Values estimated by a neural network for materials that may not exist.

- Al1 As5 Ge2 Mg2 (R3): ML-DD-r2SCANH with spin-orbit coupling estimated VBM–CBM gap 1.39 eV